According to ML-DFT-r2SCAN, non-crystalline Al$_{0.5}$Si$_{0.5}$O$_{1.209}$N$_{0.361}$ (remark: a learned potential made the glass) has a ΔE$_{form}$ of -2.5 eV per atom.